Surrogate-model predictions

[ML-predicted DFT-HSE06] 3C-SiC, (Bi_Si–V_Si) defect complex (remark: shallow levels aren't counted): (1+/0) defect level above the top of the valence band = 0.71 eV
[ML-predicted DFT-HSE06] wurtzite AlN (space group P63mc), Re on Al's site next to Ti on Al's site (remark: shallow levels aren't counted): (1-/2-) defect level above the top of the valence band = 5.37 eV